Surrogate-model predictions

estimated r2SCAN+rVV10 predicts that a film of R-3m PtTe (0001) on P-3m1 Ti2O (0001) has a work of separation of 2.56 J m⁻².
estimated r2SCAN+rVV10 predicts that a film of Pm-3m ZrIr3 (100) on P63/mmc MnSb (10-10) has a work of separation of 3.73 J m⁻².
estimated r2SCAN+rVV10 gives a film of P42/mbc SeO2 (100) on C2/m As2Te3 (100) a work of separation of 0.21 J m⁻².
estimated r2SCAN+rVV10 gives a film of P4/mmm FePd (001) on Cmce KO (110) (remark: this method failed a lab check: work of separation) a work of separation of 1.24 J m⁻².